Mo on V's site in HfV2O7 (Pa-3) was studied in ML-r2SCAN with HSE06 band edges (remark: further charges may be stable), where its transition level above valence band (0/-1) equals 4.13 eV.
Within ML-r2SCAN with HSE06 band edges, interstitial O in BaLaCuTiO6 (Pmma) (remark: further charges may be stable) is found to have a transition level above valence band (0/-1) of 1.31 eV.
Within ML-r2SCAN with HSE06 band edges, Y vacancy in ZnYF5 (C2/c) (remark: further charges may be stable) is found to have a transition level above valence band (0/-1) of 1.84 eV.
A C-on-N substitution in YSc2N3 (P-3m1) was studied in ML-hybrid DFT (HSE06) (remark: further charges may be stable), where its transition level above valence band (0/-1) equals 0.44 eV.
Nb on Hf's site in HfSiO4 (I41/amd) was studied in ML-r2SCAN with HSE06 band edges (remark: further charges may be stable), where its transition level above valence band (0/-1) equals 5.61 eV.
Antisite Li on the Ba sublattice in LiBa(CO3)(OH) (Pmn2_1) was studied in ML-DD-RSH-CAM (remark: further charges may be stable), where its transition level above valence band (0/-1) equals 2.56 eV.
Within ML-r2SCAN with HSE06 band edges, an As-on-Se substitution in Ag6SnWSe8 (Pmna) (remark: further charges may be stable) is found to have a transition level above valence band (0/-1) of 0.39 eV.
Ti on Hf's site in BaHf2O5 (C2/m) was studied in ML-DD-RSH-CAM (remark: further charges may be stable), where its transition level above valence band (0/-1) equals 4.89 eV.
A vacancy on the Sb sublattice in CeFe4Sb12 (Im-3) was studied in ML-DD-RSH-CAM (remark: further charges may be stable), where its transition level above valence band (0/-1) equals 0.34 eV.
Within ML-r2SCAN with HSE06 band edges, a B-on-C substitution in Mg2C (Fm-3m) (remark: further charges may be stable) is found to have a transition level above valence band (0/-1) of 0.65 eV.
Cl on S's site in AgPS (Pnma) was studied in ML-r2SCAN with HSE06 band edges (remark: further charges may be stable), where its transition level above valence band (0/-1) equals 0.51 eV.
Te vacancy in YCuOTe (P4/nmm) was studied in ML-r2SCAN with HSE06 band edges (remark: further charges may be stable), where its transition level above valence band (0/-1) equals 1.42 eV.
Within ML-r2SCAN+rVV10 with HSE06 band edges, an Al-on-Sn substitution in SrSnAs2 (Fdd2) (remark: further charges may be stable) is found to have a transition level above valence band (0/-1) of 0.04 eV.
Within ML-r2SCAN with HSE06 band edges, a Ge-on-As substitution in RhAs2 (P2_1/c) (remark: further charges may be stable) is found to have a transition level above valence band (0/-1) of 0.00 eV.
A F-on-S substitution in Ag2In2SeS3 (C2) was studied in ML-r2SCAN+rVV10 with HSE06 band edges (remark: further charges may be stable), where its transition level above valence band (0/-1) equals 1.32 eV.
Antisite Nb on the Ca sublattice in Ca2NbN3 (C2/c) was studied in ML-hybrid DFT (HSE06) (remark: further charges may be stable), where its transition level above valence band (0/-1) equals 2.55 eV.